ML estimates for known or invented materials (not simulated directly)

ML-r2SCAN+rVV10 run on amorphous As43Te46Se11 (remark: a learned potential made the glass) finished: elastic modulus (E) = 19 GPa
ML-r2SCAN+rVV10 run on amorphous 95GeO2·5SiO2 (remark: a learned potential made the glass) finished: elastic modulus (E) = 44 GPa
ML-r2SCAN+rVV10 run on amorphous 42SiO2·35ZrO2·23BaO (remark: a learned potential made the glass) finished: elastic modulus (E) = 72 GPa
ML-r2SCAN+rVV10 run on amorphous 67.1HfO2·26.6La2O3·6.3SiO2 (remark: a learned potential made the glass) finished: elastic modulus (E) = 107 GPa
ML-r2SCAN+rVV10 run on amorphous Si0.72Zr0.24Y0.04O0.64N0.89 (remark: a learned potential made the glass) finished: elastic modulus (E) = 155 GPa
ML-r2SCAN+rVV10 run on amorphous Ta18Te68Sn14 (remark: a learned potential made the glass) finished: elastic modulus (E) = 27 GPa
ML-r2SCAN+rVV10 run on amorphous 53.8Nb2O5·38.5B2O3·7.7MgO (remark: a learned potential made the glass) finished: elastic modulus (E) = 59 GPa
ML-r2SCAN+rVV10 run on amorphous Al57W23Nb20 oxide (remark: a learned potential made the glass) finished: elastic modulus (E) = 84 GPa